# Learned estimates of DFT results for real and hypothetical materials (not simulated directly)

A silicon substitutional on phosphorus in Ba₂Mg₂TiP₄ (P4₂/mcm) was studied in ML-HSE06 hybrid DFT (remark: further charges may be stable), where its transition level above valence band (0/-1) equals 0.67 eV.
Within ML-HSE06 hybrid DFT, UGeAs2SO11 (P-1) is found to have an estimated band gap of 3.91 eV.